InNi2Yb [Fm-3m] by ML-r²SCAN → wavelength (dip in reflectance) 453 nm
Tl14CaNa7Sb7Cl44 [P-1] by ML-r²SCAN → r2SCAN gap without the coupling 2.99 eV
C8H2SrBr2O4 [P21/c] by ML-r²SCAN+rVV10 shifted to the HSE06 gap → estimated onset above band gap 0.071 eV
Ba2AsBr [R-3c] by ML-r²SCAN+rVV10 → hole mass (along c) 9.3 m_e
Sc8O3Te4 [C2/m] by ML-r²SCAN → resistivity times mean free path 33.3 ×10⁻¹⁶ Ω m²
Zr3GeO8 [I-42m] by ML-r²SCAN → bulk over shear modulus 3.84
Sn3CaF8 [R-3m] by ML-r²SCAN+rVV10 → estimated band gap with spin-orbit coupling 3.66 eV
BiI [C2/m], at 300 K by ML-r²SCAN+rVV10 → lattice thermal conductivity in 100 nm grains 0.66 W/(m K)